{"formula": "a-Ti2Tm2O7/GaN interface", "xc": "ML-r²SCAN with hybrid band edges", "remark": "a learned potential made the glass; this method failed a lab check; 4f levels left out", "electron barrier [eV]": 1.03}
{"formula": "a-Zn0.9Hf0.1O1.1/Si interface", "xc": "ML-r²SCAN with hybrid band edges", "remark": "a learned potential made the glass; this method failed a lab check", "electron barrier [eV]": -0.67}
{"formula": "amorphous Lu0.8Zr0.2O1.6 on monolayer MoTe2", "xc": "ML-r²SCAN with hybrid band edges", "remark": "a learned potential made the glass; this method failed a lab check", "electron barrier [eV]": 2.55}
{"formula": "amorphous Ge1O1.45N0.36 on GaAs", "xc": "ML-r²SCAN with hybrid band edges", "remark": "a learned potential made the glass; this method failed a lab check", "electron barrier [eV]": 0.61}
{"formula": "a-P0.8Ga0.2O1.67N0.42/GaN interface", "xc": "ML-r²SCAN with hybrid band edges", "remark": "a learned potential made the glass; this method failed a lab check", "electron barrier [eV]": 3.86}
{"formula": "amorphous Y2O3 on GaN", "xc": "ML-r²SCAN with hybrid band edges", "remark": "a learned potential made the glass; this method failed a lab check", "electron barrier [eV]": 1.30}
{"formula": "amorphous GaPO4 on 4H-SiC", "xc": "ML-r²SCAN with hybrid band edges", "remark": "a learned potential made the glass; this method failed a lab check", "electron barrier [eV]": 1.90}
{"formula": "amorphous Al0.6Si0.4N1.13 on Si", "xc": "ML-r²SCAN with hybrid band edges", "remark": "a learned potential made the glass; this method failed a lab check", "electron barrier [eV]": 1.19}
{"formula": "a-Sr0.5Nb0.5O1.07N0.46/4H-SiC interface", "xc": "ML-r²SCAN with hybrid band edges", "remark": "a learned potential made the glass; this method failed a lab check", "electron barrier [eV]": -0.26}
{"formula": "amorphous Ti0.6Ca0.4O1.16N0.29 on SiGe", "xc": "ML-r²SCAN with hybrid band edges", "remark": "a learned potential made the glass; this method failed a lab check", "electron barrier [eV]": 1.08}
{"formula": "a-Ta0.8Mg0.2O2.2/Ge interface", "xc": "ML-r²SCAN with hybrid band edges", "remark": "a learned potential made the glass; this method failed a lab check", "electron barrier [eV]": 1.88}
{"formula": "a-P0.8Ca0.2O2.2/GaN interface", "xc": "ML-r²SCAN with hybrid band edges", "remark": "a learned potential made the glass; this method failed a lab check", "electron barrier [eV]": 4.56}
{"formula": "a-P0.7Y0.3O1.6N0.4/ML MoS2 interface", "xc": "ML-r²SCAN with hybrid band edges", "remark": "a learned potential made the glass; this method failed a lab check", "electron barrier [eV]": 3.07}
{"formula": "amorphous SiZnO3 on Ga2AsSb", "xc": "ML-r²SCAN with hybrid band edges", "remark": "a learned potential made the glass; this method failed a lab check", "electron barrier [eV]": 1.94}
{"formula": "amorphous Sm0.7In0.3O1.5 on Si", "xc": "ML-r²SCAN with hybrid band edges", "remark": "a learned potential made the glass; this method failed a lab check; 4f levels left out", "electron barrier [eV]": 0.57}
{"formula": "a-Sc0.8Y0.2O1.5/GaN interface", "xc": "ML-r²SCAN with hybrid band edges", "remark": "a learned potential made the glass; this method failed a lab check", "electron barrier [eV]": 1.63}
{"formula": "amorphous Y0.6Sc0.4O1.8 on SiGe3", "xc": "ML-r²SCAN with hybrid band edges", "remark": "a learned potential made the glass; this method failed a lab check", "electron barrier [eV]": 2.39}
{"formula": "a-Si0.9Sr0.1O1.9/4H-SiC interface", "xc": "ML-r²SCAN with hybrid band edges", "remark": "a learned potential made the glass; this method failed a lab check", "electron barrier [eV]": 2.74}
{"formula": "a-N0.8La0.2O2.3/4H-SiC interface", "xc": "ML-r²SCAN with hybrid band edges", "remark": "a learned potential made the glass; this method failed a lab check", "electron barrier [eV]": 1.73}
{"formula": "amorphous Ta0.7La0.3O1.34N0.57 on GaN", "xc": "ML-r²SCAN with hybrid band edges", "remark": "a learned potential made the glass; this method failed a lab check", "electron barrier [eV]": 0.88}
{"formula": "amorphous Si0.8Ti0.2O2 on 4H-SiC", "xc": "ML-r²SCAN with hybrid band edges", "remark": "a learned potential made the glass; this method failed a lab check", "electron barrier [eV]": 1.52}
{"formula": "a-HoTaO4/GaN interface", "xc": "ML-r²SCAN with hybrid band edges", "remark": "a learned potential made the glass; this method failed a lab check; 4f levels left out", "electron barrier [eV]": 1.60}
{"formula": "a-Al0.5P0.5O1.09N0.27/4H-SiC interface", "xc": "ML-r²SCAN with hybrid band edges", "remark": "a learned potential made the glass; this method failed a lab check", "electron barrier [eV]": 2.32}
{"formula": "a-Ta0.7Al0.3O2.2/Si interface", "xc": "ML-r²SCAN with hybrid band edges", "remark": "a learned potential made the glass; this method failed a lab check", "electron barrier [eV]": 0.76}